Estimated by a model fitted to DFT

We ran surrogate r²SCAN+rVV10 on Im-3m Li(110) on Fm-3m SrF2(111) (remark: this method failed a lab check: work of separation) and found that its work of separation is 0.5 J/m².
We ran surrogate r²SCAN+rVV10 on a La2BiO2(101) (I4/mmm)/Cu2SnS3(010) (Cc) stack (remark: this method failed a lab check: work of separation) and found that its work of separation is 1.5 J/m².
When an In(001) (I4/mmm)/Ni(111) (Fm-3m) stack is calculated with surrogate r²SCAN+rVV10, the work of separation is 2.5 J/m².
When a Zn(0001) (P63/mmc)/RbYS2(10-11) (R-3m) stack is calculated with surrogate r²SCAN+rVV10 (remark: this method failed a lab check: work of separation), the work of separation is 0.4 J/m².
We ran surrogate r²SCAN+rVV10 on an YSi2(001) (I41/amd)/TiH2(101) (I4/mmm) stack and found that its work of separation is 2 J/m².
When a NdCd(110) (Pm-3m)/CaNb2O6(010) (Pbcn) stack is calculated with surrogate r²SCAN+rVV10 (remark: this method failed a lab check: work of separation), the work of separation is 1.6 J/m².
When a TiGe2(010) (Fddd)/Ni(111) (Fm-3m) stack is calculated with surrogate r²SCAN+rVV10, the work of separation is 3.2 J/m².
We ran surrogate r²SCAN+rVV10 on a LaInO3(001) (Pnma)/PtP2(110) (Pa-3) stack and found that its work of separation is 1.6 J/m².